| compound | space group | theory | birefringence at long wavelengths |
|---|---|---|---|
| Cs2KNa2Li4Ce3Sb6 | Cc | ML-r²SCAN shifted to the HSE06 gap | 0.071 |
| Mg6Se5Te | C2/m | ML-r²SCAN shifted to the HSE06 gap | 0.0017 |
| Na2Sc2HfS6 | C2/m | ML-r²SCAN shifted to the HSE06 gap | 0.232 |
| Ag2InAsSe4 | I-4 | ML-r²SCAN+rVV10 shifted to the HSE06 gap | 0.069 |
| NaCeAgO3 | P21/m | ML-r²SCAN shifted to the HSE06 gap | 0.174 |
| Li3Rh2AuO6 | C2/m | ML-r²SCAN+U shifted to the HSE06 gap | 0.35 |
| Al2GeSe4 | Ama2 | ML-r²SCAN+rVV10 shifted to the HSE06 gap | 0.226 |
| EuLu2Se4 | Pnma | ML-r²SCAN+rVV10 shifted to the HSE06 gap | 0.119 |
| CsMg4Sb2P | P4/mmm | ML-r²SCAN shifted to the HSE06 gap + SOC | 0.035 |
| potassium bromate | Pnma | ML-r²SCAN shifted to the HSE06 gap | 0.135 |
| SrAg6F8 | R-3 | ML-r²SCAN shifted to the HSE06 gap | 0.0120 |
| Na2BaZnSb2 | Pmc21 | ML-r²SCAN+rVV10 shifted to the HSE06 gap | 0.148 |
| YbYO3 | Pnma | ML-r²SCAN shifted to the HSE06 gap | 0.041 |
| NaCd2ScF8 | Cmmm | ML-r²SCAN shifted to the HSE06 gap | 0.040 |
| Bi2Fe2O5 | I4/mmm | ML-r²SCAN+U shifted to the HSE06 gap | 0.136 |
| KCo2Ir3S8 | C2/m | ML-r²SCAN shifted to the HSE06 gap | 0.47 |